Within ML-r2SCAN, the Ho-Cu-Sn compound HoCu5Sn2 in Immm is found to have a formation energy with spin-orbit coupling of -0.16 eV/atom.
the Hf-Ni-Au compound HfNi2Au in Pmmn was studied in ML-r2SCAN, where its formation energy with spin-orbit coupling equals -0.44 eV/atom.
Within ML-r²SCAN+rVV10, Ra4Gd2O (radium gadolinium oxide) in I4mm is found to have a formation energy with spin-orbit coupling of -0.70 eV/atom.
Within ML-r²SCAN+U+rVV10, Fr3MnI5 (francium manganese iodide) in P21212 is found to have a formation energy with spin-orbit coupling of -1.42 eV/atom.
Within ML-r2SCAN, W2IrAlC in P4/mmm is found to have a formation energy with spin-orbit coupling of -0.13 eV/atom.
Within ML-r2SCAN, the Ta-W-Rh compound Ta6W3Rh in P21/m is found to have a formation energy with spin-orbit coupling of -0.20 eV/atom.
the Ti-Rh-Pd compound Ti5RhPd4 in P4/mmm was studied in ML-r2SCAN, where its formation energy with spin-orbit coupling equals -0.59 eV/atom.
Within ML-r²SCAN+rVV10, AsH4K5Zn4Hf5S17 in I-4m2 is found to have a formation energy with spin-orbit coupling of -1.28 eV/atom.
Within ML-r2SCAN, InK3S9UYZn2 in P2 is found to have a formation energy with spin-orbit coupling of -1.47 eV/atom.
Within ML-r2SCAN, the Mg-Rh-In compound Mg2RhIn2 in P63/mmc is found to have a formation energy with spin-orbit coupling of -0.31 eV/atom.
the Sr-Au-Zn compound SrAuZn in Immm was studied in ML-r2SCAN, where its formation energy with spin-orbit coupling equals -0.61 eV/atom.
ClCs5F4 in C2/m was studied in ML-r²SCAN+rVV10, where its formation energy with spin-orbit coupling equals -2.78 eV/atom.